# Output of a DFT surrogate for real and hypothetical materials (not simulated directly)

Ag$_5$Al$_7$Zr$_6$Ca$_3$As (P$\bar{6}$m2)
functional: ML-r2SCAN
L*: 77.3

Ti$_8$Ca$_3$ (Im$\bar{3}$m)
functional: ML-r2SCAN
L*: 78.9